Estimated by a model fitted to DFT

Within ML-r2SCAN+rVV10, a film of In (110) on Ba2NF (0001) (remark: this method failed a lab check: work of separation) is found to have a work of separation of 0.6 J/m².
Within ML-r2SCAN+rVV10, a film of Co2MnSi (111) on BaTe3 (100) (remark: this method failed a lab check: work of separation) is found to have a work of separation of 2.3 J/m².
a film of Mg (10-11) on CoGa (110) was studied in ML-r2SCAN+rVV10, where its work of separation equals 2.2 J/m².
Within ML-r2SCAN+rVV10, a film of tetragonal YSi2 (103) on CuAl2 (211) is found to have a work of separation of 1.9 J/m².